| compound | space group | functional | remark | highest phonon wavenumber at q = 0 (without LO–TO splitting) [cm⁻¹] |
|---|---|---|---|---|
| cesium copper fluoride Cs$_{3}$Cu$_{2}$F$_{7}$ | Ccce, No. 68 | ML-r²SCAN+rVV10 | without LO-TO splitting | 469 |
| BaBeAs$_{2}$O$_{7}$ | P$\bar{1}$, No. 2 | ML-r²SCAN | without LO-TO splitting | 993 |
| Sb$_{2}$MoCl | P1, No. 1 | ML-r²SCAN+rVV10 | without LO-TO splitting | 311 |
| RbNbO(AsO4)Cl | P321 | ML-HSE06 | without LO-TO splitting | 1009 |
| BaFe$_{2}$(Ta$_{2}$O$_{7}$)$_{2}$ | P$\bar{1}$, No. 2 | ML-r²SCAN+U | without LO-TO splitting | 942 |
| nickel platinum hafnium telluride NiPtHfTe$_{6}$ | C2, No. 5 | ML-r²SCAN+U | without LO-TO splitting | 199 |
| Co(H$_{2}$AsO$_{4}$)$_{2}$·2H$_{2}$O | P2$_{1}$/c, No. 14 | ML-r²SCAN+U+rVV10 | without LO-TO splitting | 3537 |
| MnGaAsO$_{6}$ | C2/c, No. 15 | ML-r²SCAN+U | without LO-TO splitting | 734 |
| B$_{8}$SbAs$_{7}$ | F$\bar{4}$3m, No. 216 | ML-HSEsol | without LO-TO splitting | 776 |
| Rb4KTl3Br8 | R-3m | ML-r²SCAN+rVV10 | without LO-TO splitting | 132 |
| Si$_{3}$C | P$\bar{4}$m2, No. 115 | ML-r²SCAN | without LO-TO splitting | 665 |
| magnesium zirconium oxide Mg$_{2}$Zr$_{5}$O$_{12}$ | P1, No. 1 | ML-r²SCAN | without LO-TO splitting | 741 |
| titanium iron oxide TiFe$_{2}$O$_{6}$ | P4$_{2}$/mnm, No. 136 | ML-r²SCAN+U | without LO-TO splitting | 749 |
| Sr$_{3}$Sc$_{2}$O$_{5}$S | P4/mmm, No. 123 | ML-r²SCAN | without LO-TO splitting | 764 |
| Rb$_{2}$WOF$_{6}$ | Cm, No. 8 | ML-r²SCAN+U | without LO-TO splitting | 1022 |
| radium zinc oxide RaZnO$_{2}$ | P3$_{1}$21, No. 152 | ML-r²SCAN | without LO-TO splitting | 614 |